ML-HSE06 hybrid DFT predicts that IrMn3Te8 in R-3m has a predicted electronic band gap of 0.00 eV.
ML-QSGW gives Ac2S3 in Pnma a predicted electronic band gap of 2.93 eV.
ML-HSE06 hybrid DFT predicts that RuSr3S5 in C2/c has a predicted electronic band gap of 1.01 eV.
ML-HSE06 with spin-orbit coupling gives Bi2BaLa2 in P4/nmm a predicted electronic band gap of 0.00 eV.
ML-HSE06 hybrid DFT predicts that Al3Be4Na9Ba2Sb4P6 in P-1 has a predicted electronic band gap of 1.47 eV.
ML-HSE06 hybrid DFT gives Cs3SrSn2Br9 in P-3m1 a predicted electronic band gap of 2.57 eV.
ML-GW (G0W0 from r2SCAN) gives TiMnN2 in I-42d a predicted electronic band gap of 1.65 eV.
ML-HSE06 hybrid DFT gives KNiSe2O8 in P-1 a predicted electronic band gap of 2.19 eV.
ML-HSE06 hybrid DFT gives Ti2SiS5 in Pc a predicted electronic band gap of 1.15 eV.
ML-HSE06 hybrid DFT gives SrSi23 in Pm-3n a predicted electronic band gap of 0.42 eV.
ML-DD-r2SCANH with spin-orbit coupling gives Ti3Ca4O10 in I4/mmm a predicted electronic band gap of 4.16 eV.
ML-HSE06 hybrid DFT predicts that Pb2Ge3O8 in C2/m has a predicted electronic band gap of 3.36 eV.